At the ML-r2SCAN+rVV10 level, Cs₃Ag₂PdCl₉ (space group P3̄m1) shows a spectral reflectance R(λ) at 450 nm of 11 %.
At the ML-r2SCAN level, TaCoSc (space group P3₁12) shows a spectral reflectance R(λ) at 450 nm of 55 %.